Estimated by a model fitted to DFT

According to ML-predicted r²SCAN+rVV10, a film of P21/m HfTe3(001) on Fd-3m LaRu2(100) has a work of separation of 1.61 J/m².
According to ML-predicted r²SCAN+rVV10, P4/mmm CoPt(100) on R3m InSe(0001) (remark: this method failed a lab check: work of separation) has a work of separation of 1.12 J/m².
At the ML-predicted r²SCAN+rVV10 level, a film of Pm-3n Nb3Sn(100) on P-421c Pd4S(001) shows a work of separation of 4.85 J/m².
According to ML-predicted r²SCAN+rVV10, a film of P63/mmc TaS2(0001) on P6222 NbGe2(0001) has a work of separation of 1.36 J/m².
At the ML-predicted r²SCAN+rVV10 level, Al(111) on CaMoO4(112) (scheelite structure) (remark: this method failed a lab check: a work of adhesion's change between two substrates) shows a work of separation of 0.64 J/m².
At the ML-predicted r²SCAN+rVV10 level, a film of P63/mmc Mg(0001) on P63/mmc ZrNi3(0001) shows a work of separation of 2.68 J/m².
According to ML-predicted r²SCAN+rVV10, RuAl(110) on Si-terminated Ti3SiC2(0001) (remark: this method has passed no lab check, and failed one on pairs that react) has a work of separation of 4.51 J/m².
According to ML-predicted r²SCAN+rVV10, a film of Cmcm Zr3AlN(021) on Pnma NiGe(001) has a work of separation of 3.64 J/m².
According to ML-predicted r²SCAN+rVV10, P6/mmm BaAg5(11-21) on Fm-3m Ni(111) has a work of separation of 2.37 J/m².
At the ML-predicted r²SCAN+rVV10 level, a film of P6/mmm TaB2(10-11) on P63/mmc BN(0001) (remark: this method failed a lab check: work of separation) shows a work of separation of 0.35 J/m².
According to ML-predicted r²SCAN+rVV10, P6/mmm YSi2(11-20) on I4/mmm Ba2ZrO4(110) (remark: this method failed a lab check: work of separation) has a work of separation of 1.12 J/m².
According to ML-predicted r²SCAN+rVV10, Y(0001) on C49-type TiSi2(111) (remark: this method has passed no lab check, and failed one on pairs that react) has a work of separation of 3.11 J/m².
According to ML-predicted r²SCAN+rVV10, a film of F-43m BeSe(110) on Cmcm YBO3(100) has a work of separation of 1.15 J/m².
At the ML-predicted r²SCAN+rVV10 level, a film of Pmmn RuB2(110) on R-3m CaCN2(11-20) (remark: this method failed a lab check: work of separation) shows a work of separation of 1.35 J/m².
According to ML-predicted r²SCAN+rVV10, a film of P42/mnm CrO2(100) on P4/nbm BaAl2Te4(100) (remark: this method failed a lab check: work of separation) has a work of separation of 0.54 J/m².
According to ML-predicted r²SCAN+rVV10, a film of Pm-3m LaZn(110) on Amm2 BaTiO3(100) (remark: this method failed a lab check: work of separation) has a work of separation of 2.7 J/m².